Approximate values: calculated results with some random noise added.

The E(solute at interface) − E(solute in bulk Si<sub>0.75</sub>Ge<sub>0.25</sub>) for As in place of Ge or Si at the interface of Si on Si0.75Ge0.25(001) (1.66×10¹⁴ per cm²) (remark: the alloy is an ordered stand-in), according to approximate HSE06, is -0.01 eV.
Approximate HSE06 puts the pair binding energy for neutral pair from neutral constituents (positive means attraction) for the (Na<sub>Zn</sub>–V<sub>Zn</sub>) defect complex in ZnO (remark: the host may rearrange around Na_Zn–v_Zn(0); a level of Na_Zn may be missing) at about 1.7 eV.
The approximate r2SCAN prediction for the interfacial segregation energy (Ge bulk reference) of Ga incorporated on Ge or Si sites at the boundary between the Ge layer and the underlying Si(111) (2D concentration of 1.95×10¹⁴ atoms per cm²) is 0.12 eV.
Estimated pair binding energy for (Ge<sub>Si</sub>-Cu<sub>i</sub>)<sup>-</sup> formed from Ge<sub>Si</sub><sup>0</sup> + Cu<sub>i</sub><sup>-</sup> (positive means attraction) for the (Ge<sub>Si</sub>–Cu<sub>i</sub>) defect complex in alpha-quartz SiO<sub>2</sub> (P3<sub>2</sub>21, no. 154) (remark: the host may rearrange around Ge_Si–Cu_i(-1); the host may rearrange around Cu_i(-1)) (approximate r2SCAN): about 1.9 eV.
In the approximate r2SCAN description of the (Al<sub>La</sub>–V<sub>La</sub>) defect complex in hexagonal La<sub>2</sub>O<sub>3</sub> (remark: the host may rearrange around Al_La–v_La(0); Al_La–v_La can rearrange into a lower defect; the host may rearrange around v_La(0)), the pair binding energy for (Al<sub>La</sub>-V<sub>La</sub>)<sup>0</sup> formed from Al<sub>La</sub><sup>0</sup> + V<sub>La</sub><sup>0</sup> (positive means attraction) is 0.76 eV.
In this work, the Φ<sub>Bn</sub> shift for the S dopant occupying Si site 1 in layer 4 of an amorphous Ti<sub>0.33</sub>(Si,Ge)0.67 contact to Si<sub>0.5</sub>Ge<sub>0.5</sub> (1 Ge and 3 Si nearest neighbors, sample 4) at the approximate HSE06 with spin–orbit coupling level is -0.32 eV.
For In migration by the interstitial mechanism in ZrO2 (P21/c, monoclinic, charge +3), the upper bound to the energy barrier for migration in three dimensions expected from approximate r2SCAN is 2.30 eV.
With exchange and correlation described by approximate r2SCAN+rVV10 with HSE06 band edges, the barrier height for electrons going from Pr<sub>2</sub>O<sub>3</sub> to InSbS<sub>3</sub> for Pnma InSbS3(001) on Ia-3 Pr2O3(110) (remark: 4f levels left out) is about -2.16 eV.
We consider the (Ga<sub>Al</sub>–S<sub>N</sub>) defect complex in AlN, for which the approximate HSE06 pair binding energy for E<sub>F</sub> at the CBM (positive means attraction) is 0.37 eV.
Our approximate r2SCAN+rVV10 with HSE06 band edges estimate of the barrier height for holes going from WTe<sub>2</sub> to In<sub>2</sub>Se<sub>3</sub>-tet for the In2Se3-tet/WTe<sub>2</sub> vdW heterojunction (remark: this method failed a lab check: barrier for holes) is about 0.4 eV.
If you need the solute partitioning energy from silicon into Si<sub>0.5</sub>Ge<sub>0.5</sub> for In replacing Ge or Si at the interface between Si<sub>0.5</sub>Ge<sub>0.5</sub> and the Si(001) substrate (2D concentration of 1.69×10¹⁴ atoms per cm²) (remark: the alloy is an ordered stand-in), approximate HSE06 gives about -0.43 eV.
Question: For monolayer α-In2Se3 (tetrahedral In down) on Y(0001) (remark: the sheet didn't stay whole), what is the rigid work of separation in approximate r2SCAN+rVV10? Answer: about 5.75 J m⁻².
We report the approximate HSE06 barrier to long-range migration in three dimensions for interstitial antimony diffusion in ZnTe (q=+1) as about 0.46 eV.
Note on BiInO<sub>3</sub>(100) (Pna2<sub>1</sub>) covered by InSb(110) (F-43m): ideal work of separation with approximate r2SCAN+rVV10 is 1.2 J m⁻².
In the case of Si on Zr's site next to a vacancy of Zr in monoclinic ZrO2 (P21/c) (remark: Si_Zr–v_Zr(-4) may not be converged; v_Zr can rearrange into a lower defect), the pair binding energy for (Si<sub>Zr</sub>-V<sub>Zr</sub>)<sup>4-</sup> formed from Si<sub>Zr</sub><sup>0</sup> + V<sub>Zr</sub><sup>4-</sup> (positive means attraction) from approximate PBE0 is 2.3 eV.
In the case of Cr on BeTe(001) (remark: this method failed a lab check: a barrier's change between two contacts on one III–V crystal; this method failed a lab check: a barrier's change between two nitrides or other such compounds on Si or Ge), the φ<sub>Bp</sub> from approximate r2SCAN with HSE06 band edges is about 0.48 eV.
